Machine-learning estimates, not calculations

| Formula | Case | Method | Remark | Result |
|---|---|---|---|---|
| C54 titanium disilicide | vacancy-assisted diffusion of substitutional H on Si sites | surrogate DFT (r2SCAN) | - | migration barrier 0.79 eV |
| α-gallium mononitride | complex formed by Cr at an interstitial site and Na at an interstitial site | ML-estimated hybrid DFT (HSE06) | shallow levels aren't counted | (3+/4+) thermodynamic transition level above the valence band edge 0.17 eV |